Estimated by a model fitted to DFT

CdO(100) (Fm-3m) on top of CdS(11-20) (P6₃mc)
functional: ML-r²SCAN+rVV10
interfacial work of separation: 0.54 J/m²

WC(10-10) (P-6m2) on top of ZnF₂(110) (P4₂/mnm)
functional: ML-r²SCAN+rVV10
remark: this method failed a lab check: work of separation
interfacial work of separation: 0.8 J/m²

CrB(010) (Cmcm) on top of SrS₂(001) (I4/mcm)
functional: ML-r²SCAN+rVV10
remark: this method failed a lab check: work of separation
interfacial work of separation: 2.66 J/m²

CuAu(101)/anti-CdI2-type Ta₂C(0001)
functional: ML-r²SCAN+rVV10
remark: this method has passed no lab check, and failed one on pairs that react
interfacial work of separation: 4.09 J/m²

NbRu(110) (P4/mmm) on top of Pd₇Se₄(100) (P2₁2₁2)
functional: ML-r²SCAN+rVV10
interfacial work of separation: 3.4 J/m²

ZrTe(10-10) (P-6m2) on top of Ag₂F(10-10) (P-3m1)
functional: ML-r²SCAN+rVV10
interfacial work of separation: 0.74 J/m²

Co₂MnSi(111) (Fm-3m) on top of TbMg(111) (Pm-3m)
functional: ML-r²SCAN+rVV10
interfacial work of separation: 3.34 J/m²

LaPt₂(110) (Fd-3m) on top of Ho₂O₃(110) (Ia-3)
functional: ML-r²SCAN+rVV10
remark: this method failed a lab check: work of separation
interfacial work of separation: 1.83 J/m²

ZrTe₂(0001) (P-3m1) on top of CaCN₂(01-12) (R-3m)
functional: ML-r²SCAN+rVV10
remark: this method failed a lab check: work of separation
interfacial work of separation: 0.28 J/m²

AgMg(110) on ZrO2(001) (tetragonal zirconia structure)
functional: ML-r²SCAN+rVV10
remark: this method failed a lab check: a work of adhesion's change between two substrates
interfacial work of separation: 1.05 J/m²

YSi₂(10-10) (P6/mmm) on top of ZrTe(10-11) (P-6m2)
functional: ML-r²SCAN+rVV10
interfacial work of separation: 1.99 J/m²

La₂Si₂O₇(011) (P2₁/c) on top of SmSF(001) (P4/nmm)
functional: ML-r²SCAN+rVV10
interfacial work of separation: 0.6 J/m²

LaRu₂(110) (Fd-3m) on top of ErMg(110) (Pm-3m)
functional: ML-r²SCAN+rVV10
interfacial work of separation: 3.25 J/m²

Pm-3m TbZn(110) on Fm-3m TaC(100)
functional: ML-r²SCAN+rVV10
interfacial work of separation: 2.38 J/m²

Mo₃Al₂C(110) (P4₁32) on top of Pt₂Te₃(0001) (R-3m)
functional: ML-r²SCAN+rVV10
interfacial work of separation: 1.5 J/m²

Re(0001)/B-type pentoxide-type Ta₂O₅(111)
functional: ML-r²SCAN+rVV10
remark: this method failed a lab check: a work of adhesion's change between two substrates
interfacial work of separation: 1.4 J/m²

P-4m2 AlInP2(001) [zincblende (100)] on P21/c Ca3WO6(001)
functional: ML-r²SCAN+rVV10
interfacial work of separation: 1.41 J/m²

Pm-3m ScPt(110) on I4/mcm Ta2Ni(211)
functional: ML-r²SCAN+rVV10
interfacial work of separation: 3.62 J/m²

Cs(100) (Im-3m) on top of V₃B₄(001) (Immm)
functional: ML-r²SCAN+rVV10
interfacial work of separation: 0.48 J/m²

Fm-3m Ir2P(100) on Fm-3m K2Pt(110)
functional: ML-r²SCAN+rVV10
remark: this method failed a lab check: work of separation
interfacial work of separation: 1.67 J/m²

BaNb₄O₆(001) (P4/mmm) on top of LaOS(201) (Cmce)
functional: ML-r²SCAN+rVV10
remark: this method failed a lab check: work of separation
interfacial work of separation: 1.33 J/m²

CuTe(001) (Pmmn) on top of Na(110) (Im-3m)
functional: ML-r²SCAN+rVV10
interfacial work of separation: 0.88 J/m²

Ibam SiSe2(110) on Immm Rb2PtS2(011)
functional: ML-r²SCAN+rVV10
interfacial work of separation: 0.26 J/m²

P-6m2 WC(10-10) on P4/nmm BaHCl(001)
functional: ML-r²SCAN+rVV10
remark: this method failed a lab check: work of separation
interfacial work of separation: 0.58 J/m²

I-42d CuBS2(110) on Pnnm CaBr2(100)
functional: ML-r²SCAN+rVV10
interfacial work of separation: 0.28 J/m²

Bi(0001)/rock salt-type KCl(001)
functional: ML-r²SCAN+rVV10
remark: this method failed a lab check: a work of adhesion's change between two substrates
interfacial work of separation: 0.19 J/m²

MgCu₂(100) (Fd-3m) on top of Pd₃Sn(100) (Pm-3m)
functional: ML-r²SCAN+rVV10
interfacial work of separation: 3.29 J/m²

AuSn₄(010) (Ccce) on top of HfW₂(111) (Fd-3m)
functional: ML-r²SCAN+rVV10
interfacial work of separation: 3.67 J/m²

Cmce KO(110) on P21/c Ca3WO6(10-1)
functional: ML-r²SCAN+rVV10
interfacial work of separation: 0.77 J/m²

NdTe(100) (Fm-3m) on top of HfB₁₂(111) (Fm-3m)
functional: ML-r²SCAN+rVV10
interfacial work of separation: 2.28 J/m²

Ti₈C₅(01-12) (R-3m) on top of CdS(100) (F-43m)
functional: ML-r²SCAN+rVV10
remark: this method failed a lab check: work of separation
interfacial work of separation: 2.58 J/m²

TaN(10-10) (P-62m) on top of CoSi₂(110) (Fm-3m)
functional: ML-r²SCAN+rVV10
interfacial work of separation: 3.66 J/m²